# Learned estimates of DFT results for possibly hypothetical materials (not simulated directly)

## Hf3TiBi2 (space group P63mc), (0001) surface
ML-r²SCAN results
WF: 3.62 eV

## P63/mmc MoS2(0001) on Pca21 CoAsS(100), fit 2
ML-r2SCAN+rVV10 with HSE06 band edges results
E$_v$(film) - E$_v$(substrate): 0.33 eV

## MgAlGeN$_3$ (space group No. 9), (010) surface plane
ML-r²SCAN results
surface energy per unit area: 2.04 J m-2

## ZrFeIr (space group No. 74), (211) surface plane
ML-RPBE results
RPBE adsorption energy of H: -0.79 eV

## Rh(001) on top of PbF$_2$(111) (fluorite type)
ML-r2SCAN+rVV10 with HSE06 band edges results
Schottky barrier height for electrons: 2.75 eV

## LiMgAsS$_4$ (space group No. 82)
ML-HSEsol results
remark: without LO-TO splitting
top zone-centre optical mode: 441 cm⁻¹

## Al0.25Ga0.75Sb/In0.1875Ga0.8125As0.0625P0.125Sb0.8125 on InAs0.625Sb0.375(001)
ML-HSE06 with spin–orbit coupling results
remark: this method failed a lab check
E$_c$(second layer) - E$_c$(first layer): -0.40 eV

## amorphous Ba53Zr38Si9 oxide
ML-r2SCAN with HSE06's shift results
remark: a learned potential made the glass; this method failed a lab check
estimated Tauc-plot optical bandgap: 5.10 eV